Surrogate-model predictions

surrogate HSE06 predicts that Al replacing a C atom next to a Cu atom at an interstitial site in 3C-SiC has a stabilization energy of the pair in Al_C(0) + Cu_i(+1) → Al_C–Cu_i(+1) of 0.77 eV.
surrogate HSE06 gives P on the O sublattice next to one W atom in place of a host Hf atom in polar orthorhombic HfO2 a binding energy in the neutral charge state of 2.26 eV.
ML-HSE06 predicts that a complex of Cl replacing a N atom and S in place of one N atom in wurtzite AlN (remark: shallow levels aren't counted) has a thermodynamic +2/+1 level above the valence band of 4.23 eV.